Estimated by a model fitted to DFT

crystal	theory	remark	interfacial work of separation [J/m²]
Cmcm HfSi2(001) on Pm-3m BaMoO3(100)	estimated r2SCAN+rVV10	-	2.05
CaIn₂P₂(0001)/Cu₂S(102) interface	estimated r2SCAN+rVV10	-	1.29
TmAu(111)/V₂GaC(0001) interface	estimated r2SCAN+rVV10	-	3.14
P63/mmc Be(10-11) on R-3m Sr3P2O8(01-15)	estimated r2SCAN+rVV10	this method failed a lab check: work of separation	0.93